Estimates, from a fitted model

For each compound: ML-estimated lattice thermal conductivity [W/m·K]; ML-estimated thermal conductivity [W/mK]
Ca0.99Si0.01Ni1.97As2, 4.1, 29.6
MoTe1.6S0.4, 9, 11.8
Cd6Bi6S17, 1.0, 0.77
CeAs2Au2, 1.6, 6.2
ZnBiSC, 2.5, 2.61
La0.89Fe3.6Ir0.4Sb12.02, 1.4, 1.57
CdSb2S, 1.2, 1.50
Sr0.95Ca0.05AgSb, 1.3, 1.60